| Compound | Symmetry | Method | Result |
|---|---|---|---|
| ScHf5Rh6 | Cmmm | ML-r²SCAN | absorption of a small sphere in water (400 to 700 nm) 21 μm²/μm³ |
| hexagonal intermetallic HfRh6Ni6 | P6/mmm, #191 | ML-r²SCAN | interband ε2 (2 eV) 27 |
| trigonal intermetallic SrYPd2V2 | P-3m1, #164 | ML-r²SCAN | unscreened plasma energy of free electrons 2.8 eV |
| monoclinic O3YAu6 | P21/m, #11 | ML-r²SCAN | states at Fermi level 0.18 per eV per atom |